Machine-learning estimates, not calculations

Within surrogate HSE06, Na at a site normally held by Zn immediately neighbouring the Te-on-O substitution in wurtzite ZnO is found to have a binding energy (attraction positive) for Na_Zn(-1) + Te_O(0) → Na_Zn–Te_O(-1) of 0.11 eV.
Within ML-predicted HSE06, interstitial Hf next to interstitial Li in polar orthorhombic HfO2 is found to have an equilibrium binding energy at mid-gap of -0.37 eV.
A complex of a single Cu interstitial and the N-on-O substitution at nearest-neighbour separation in alpha-quartz SiO2 was studied in ML-predicted HSE06, where its association energy for N_O(-1) + Cu_i(-1) → N_O–Cu_i(-2) equals -0.25 eV.
Within ML-estimated HSE06, a C atom at an interstitial site paired with a Li interstitial in beta-Ga2O3 (C2/m) is found to have a binding energy (positive if they attract) (C_i(0) + Li_i(+1) → C_i–Li_i(+1)) of 0.44 eV.
Au on C's site next to Ge on Si's site in 4H-SiC was studied in ML-estimated HSE06, where its fixed-charge binding energy for Au_C(+2) + Ge_Si(0) → Au_C–Ge_Si(+2) equals 0.12 eV.
A nearest-neighbor pair of an extra, interstitial nitrogen atom and a Sn_Y substitution in bixbyite Y2O3 was studied in estimated HSE06, where its binding energy (positive if they attract) (Sn_Y(-1) + N_i(-3) → Sn_Y–N_i(-4)) equals -0.1 eV.
Within ML-HSE06, a N_O substitution paired with Sn on the Ti site in anatase TiO2 (I41/amd) is found to have a binding energy (positive if they attract) (N_O(-1) + Sn_Ti(0) → N_O–Sn_Ti(-1)) of 0.07 eV.
Within estimated HSE06, a single Na interstitial and a single In vacancy side by side in crystalline InGaZnO4, with Ga and Zn ordered in rows is found to have a complex binding energy, v_In(-2) + Na_i(+1) → v_In–Na_i(-1) of 2.19 eV.
Within estimated HSE06, the Hf_W-Ni_i complex in 2H-WS2 is found to have an energy gain upon Hf_W(-1) + Ni_i(+1) → Hf_W–Ni_i(0) of 0.93 eV.
Br on O's site next to a vacancy of Cu in cuprite Cu2O was studied in ML-predicted HSE06, where its binding energy associated with Br_O(+1) + v_Cu(-1) → Br_O–v_Cu(0) equals 2.16 eV.
A Mn_Ga substitution paired with Zn at a Ga site in zinc-blende GaAs was studied in surrogate HSE06, where its neutral complex dissociation energy equals 0.42 eV.
Within estimated HSE06, Cu on Si's site next to W on Si's site in Si2N2O (Cmc21) is found to have a fixed-charge binding energy for Cu_Si(-3) + W_Si(0) → Cu_Si–W_Si(-3) of 0.49 eV.